According to ML-r2SCAN+rVV10, BaHfSe3 (Pnma) has a κ_L (avg., isotopically pure, 300 K, r2SCAN-BTE) of 1.54 W/m·K.

At the ML-r2SCAN+rVV10 level, monolayer Sb2Te3 contacted by Zn(10-10) shows a work of separation without relaxation of 0.45 J m⁻².

At the ML-r²SCAN level, Sr4Cu2O9 (#14) shows a shear modulus of 37.0 GPa.

At the ML-HSE06+SOC level, an In0.5Al0.0625Ga0.4375As/In0.4375Ga0.5625As heterostructure, pseudomorphic on AlSb(110) (remark: this method failed a lab check) shows a conduction-band offset (In0.4375Ga0.5625As minus In0.5Al0.0625Ga0.4375As) of -0.07 eV.